Output of a DFT surrogate for known or invented materials (not first-principles results)

Within ML-r2SCAN+U, MoCdF6 (R-3) is found to have a hole mass of 11.9 m_e.